Estimates for ideal, clean interfaces

We ran surrogate r²SCAN+rVV10 on the ZrGeO4(001)/BeSiN2(010) interface and found that its work of separation is 3.07 J/m^2.
We ran surrogate r²SCAN+rVV10 on the Pa(110)/NiSi(011) interface and found that its work of separation is 3.86 J/m^2.
When the ZrB2(0001)/TlCl(100) interface is calculated with surrogate r²SCAN+rVV10 (remark: this method failed a lab check: work of separation), the work of separation is 0.57 J/m^2.
We ran surrogate r²SCAN+rVV10 on Fm-3m YSb(100) on P4/mmm Ba2Nb5O9(001) and found that its work of separation is 1.34 J/m^2.
When the Pt(111)/CoSi(100) interface is calculated with surrogate r²SCAN+rVV10, the work of separation is 3.84 J/m^2.
We ran surrogate r²SCAN+rVV10 on P42/mnm RuO2(110) on Im-3 CoSb3(110) (remark: this method failed a lab check: work of separation) and found that its work of separation is 1.82 J/m^2.
When Pm-3m AuZn(110) on Im-3m Cs(110) is calculated with surrogate r²SCAN+rVV10, the work of separation is 0.96 J/m^2.
When the cubic PbTiO3(110)/NdScO3(100) interface is calculated with surrogate r²SCAN+rVV10, the work of separation is 2.79 J/m^2.
When the K2PdCl4(100)/LaSeF(0001) interface is calculated with surrogate r²SCAN+rVV10, the work of separation is 0.83 J/m^2.
When a film of Be(0001) on orthorhombic perovskite-type LaInO3(010) is calculated with surrogate r²SCAN+rVV10 (remark: this method failed a lab check: a work of adhesion's change between two substrates), the work of separation is 2.23 J/m^2.
When the CoPt(100)/Sb(0001) interface is calculated with surrogate r²SCAN+rVV10, the work of separation is 2.19 J/m^2.
We ran surrogate r²SCAN+rVV10 on Y(0001) on MgWO4(−111) (wolframite structure) (remark: this method failed a lab check: a work of adhesion's change between two substrates) and found that its work of separation is 2.66 J/m^2.